| Crystal | Space group | Case | Method | Remark | Result |
|---|---|---|---|---|---|
| Ga3LaOS6Sr | P2_1 | - | ML-r2SCAN | - | electronic contribution to the dielectric constant from r2SCAN 4.99 |
| Ca2GeP5SiSn | P6_3/mmc | V_Ca^{0}, Ca-rich growth conditions | ML-r2SCAN | - | E_form 4.41 eV |
| As2CNV4 | P-3m1 | - | ML-HSE06 | - | predicted band-gap energy 0.00 eV |
| La3TeI7 | P3m1 | (11-20) surface | an ML model of the study of adsorption in HSE06+D4 (starting from r²SCAN's structures) | - | HSE06-D4 Ead of H 0.86 eV |
| B24C4MgZn | Imm2 | - | ML-r2SCAN | - | compression modulus 224 GPa |
| Mo4BeFe | P4/mcc | - | ML-r2SCAN | - | shear modulus 109 GPa |
| K3RbSr4As4 | P4/nmm | - | ML-r2SCAN | - | predicted band-gap energy 1.21 eV |
| O5TiY2 | Pnma | - | ML-r2SCAN | - | optical permittivity ε_opt 4.16 |
| Ba5Ti6Ge8Pb2 | Amm2 | - | ML-r2SCAN | - | predicted band-gap energy 0.00 eV |
| Ba3In2Pt | C2/c | - | ML-r2SCAN | - | unscreened plasma frequency 1.90 eV |
| C12H19BO4 | P-1 | - | ML-r²SCAN+rVV10 | - | enthalpy of formation -0.37 eV per atom |
| SrO2 | Pnnm | - | ML-r²SCAN+rVV10 | - | predicted band-gap energy 3.37 eV |
| La0.5Y0.5ScO3/CaSnO3 on SrTiO3(001) | - | - | an ML model of a dielectric-dependent hybrid + spin-orbit coupling | this method failed a lab check | electron barrier from La0.5Y0.5ScO3 into CaSnO3 -2.13 eV |
| olivine-type calcium orthogermanate | - | Ar_i | an ML model of the study of a defect (r²SCAN, against HSE06's band edges) | further charges may be stable | defect formation enthalpy at mid-gap EF under the growth conditions most favourable to the defect 3.19 eV |
| CuCdGaS3 | Cm | Cr on Ga's site | ML-r²SCAN with HSE06 band edges | further charges may be stable | acceptor level (0/-) above Ev 1.10 eV |
| monolayer SnSe2 on Nb2CS2 | - | - | ML-r²SCAN+rVV10 | - | ideal work of separation (unrelaxed) 0.26 J/m2 |
| Cu5Ga3 | Fmmm | - | ML-r2SCAN | - | predicted band-gap energy 0.00 eV |
| Ge7O24Zr5 | Pc | V_Zr^{0}, Zr-rich growth conditions | ML-r2SCAN | - | E_form 16.27 eV |
| BeI4Na2 | Pnma | (201) slab | ML-r²SCAN+rVV10 | - | E_vac − E_VBM 6.27 eV |
| Ag3Al2In | Fm-3m | - | ML-r2SCAN | - | compression modulus 91 GPa |
| Pnma Sb2Se3(101) on I-43m Li3NbO4(110) | - | - | ML-r²SCAN+rVV10 | this method failed a lab check | interface separation energy 0.35 J/m2 |
| a-As20Sb9Se52S19 | - | - | ML-HSE06 | a learned potential made the glass | predicted band gap excluding tail states 2.06 eV |
| Pt3Cu13 | Amm2 | (111) surface | ML-r2SCAN | - | DFT-r2SCAN adsorption energy of atomic hydrogen -0.54 eV |
| AgAuLa2Rh | P2_1/m | - | ML-r2SCAN | - | predicted band-gap energy 0.00 eV |
| Bi2O15V3Y3 | P-1 | - | ML-r2SCAN | - | optical permittivity ε_opt 4.58 |
| Th4PaO10 | I4/m | (110) surface | ML-r2SCAN | - | surface energy per unit area 1.21 J/m2 |
| BiF6LiRb2 | P1 | (010) slab | ML-r2SCAN | - | surface energy per unit area 0.27 J/m2 |
| BaCuIn3 | I4mm | (110) slab | ML-RPBE | - | adsorption energy of atomic oxygen at the GGA-RPBE level -0.44 eV |
| Co2Ga2Nb2TiZn4 | Pm | - | ML-r2SCAN | - | unscreened plasma frequency 1.88 eV |
| Cs2O13W4 | P-3 | - | ML-r2SCAN | - | shear modulus 31.7 GPa |
| Zr2OC | R-3m | - | ML-r2SCAN | - | shear modulus 124 GPa |
| Cmcm YSi(010) on Fd-3m La2Zr2O7(110) | - | - | ML-r²SCAN+rVV10 with HSE06 band edges | this method failed a lab check | Schottky barrier Φn 1.07 eV |